Approximate values: calculated results with some random noise added.

Q: What is the approximate HSE06 transition level below conduction band (+3/+2) for the magnesium–nitrogen complex (MgAl–NO) in theta-alumina (remark: Mg_Al–N_O(+3) has rearranged away from the named sites; the host may rearrange around Mg_Al–N_O(+3))? A: 6.1 eV.
What does approximate r2SCAN+rVV10 with HSE06 band edges give for the electron barrier from the lower sheet into the upper of monolayer WSeS stacked on monolayer WSSe? -0.76 eV.
Checked the approximate r2SCAN activation energy of diffusion for the indium–vacancy pair moving on the tungsten sublattice in tungsten and got 5.1 eV.
For the junction between KTa0.5Nb0.5O3 and SrHfO3, strained to SrHfO3 (001), the hole barrier from the first layer into the second expected from approximate dielectric-dependent hybrid + spin-orbit coupling is about 0.49 eV.
System: the nitrogen–yttrium complex (NO–YZr) in zirconium silicate (I41/amd, tetragonal); functional: approximate HSE06; binding energy (positive if they attract) (between neutral defects): 1.8 eV.
The approximate r2SCAN data give the transition level above valence band (0/-1) for the gold–oxygen complex (Au_Si–O_i) in silicon as about 0.78 eV.
For the second variant of the (10-14) grain boundary in ruthenium with the atom at its most crowded site removed, we find the approximate r2SCAN (VASP, on a learned potential's structure, cutoff ev: 450, mesh ang: 32, semicore: True) segregation energy per defect to be about -2.4 eV.
In this work, the work of separation for C11b TaNi2(110) on rhombohedral Bi2Te3(0001) (remark: this method failed a lab check: work of separation) at the approximate r2SCAN+rVV10 level is about 1.74 J/m².
With exchange and correlation described by approximate HSE06, the binding energy (positive if they attract) (between neutral defects) for the fluorine–hydrogen complex (F_O–H_i) in ordered Hf0.5Zr0.5O2 (Pc, monoclinic, an ordered alloy) is 2.9 eV.
The approximate r2SCAN migration barrier (in all three dimensions) for antimony interstitial migration in indium phosphide (triply positive) is about 1.4 eV.
For O on As's site next to a vacancy of Ga in zinc-blende GaAs (F-43m) (remark: v_Ga can rearrange into a lower defect), approximate HSE06 gives the binding energy (positive if they attract) (between neutral defects) as 2.50 eV.
Applied to palladium interstitial migration in indium phosphide (net charge 0), approximate r2SCAN gives the migration barrier (in all three dimensions) as about 1.01 eV.
